Estimates, from a fitted model

# ML-estimated band-gap energy [eV]; ML-estimated shear modulus [GPa]; ML-estimated Debye temperature [kelvin]; ML-estimated thermal conductivity [W/(m K)]; ML-estimated formation enthalpy [eV/at.]
Rb₂AgInBr₅.₇₆I₀.₂₄: 2.39 9.2 141 0.445 -1.33
Cs₂NiSe₈: 1.18 8.0 143 0.63 -0.53
Al0.98In0.02Se: 2.31 17.8 241 8.1 -0.93
KOs0.06Ta0.94O3: 2.97 116 489 9.5 -2.85
Au₂NCl₂: 2.21 6.6 110 0.84 0.03
Ba₃OSe₂: 3.12 22.0 190 1.93 -2.50
Yb1.98Er0.02ZnSe4: 1.80 22.4 204 1.59 -1.61
RbLi₂SbS₄: 2.74 11.0 229 1.36 -1.02
GaPSe₄ [P-1, triclinic]: 2.33 13.3 192 2.05 -0.41
Na2SnO2: 2.66 21.3 309 2.58 -1.60
HfSTe: 0.69 22.8 193 3.13 -1.37
BiMnCrO₅: 1.24 54 370 1.86 -1.88
InSb0.98N0.02 [F-43m]: 0.12 21.9 202 7.2 -0.13
Cs₀.₃Mg₀.₇Er₂Cu₃Se₅: 1.67 28.5 238 0.88 -1.25
K₂Hg₃(GeTe₄)₂: 1.10 8.8 123 0.409 -0.38
K4BaP2S8: 3.75 11.1 222 0.80 -1.31
Cu1.46Zn0.54As2O7: 2.92 33.3 381 3.66 -1.32
CoSbO₃ [Pnma, orthorhombic]: 2.29 66 452 4.32 -1.46
Ag3SeBr0.51I0.49: 0.91 11.3 138 0.233 -0.23
LuCuO₂: 3.67 42.6 314 6.7 -2.62
Rb₂PdI₄: 1.34 5.2 106 0.80 -1.10
TbGd₃Cd₃P₆: 0.96 39.2 279 1.97 -1.07
CeB₂As₂O₈: 3.41 41.6 426 2.95 -2.43
KGeSb: 0.67 15.2 218 1.96 -0.34